Estimates, from a fitted model

For each compound: ML-estimated enthalpy of formation [eV/atom]; ML-estimated linear coefficient of thermal expansion [10⁻⁶/K]
Al3Co: -0.40, 12.4
Br2O5: 0.03, 43.6
Hg2K3: -0.19, 48.1
SrHf7In8O27: -2.89, 8.9
CsNiO2: -1.31, 17.5
F9NaO3SSi4: -3.11, 20.9
N2PSr: -1.16, 8.8
I5Ta: -0.47, 31.1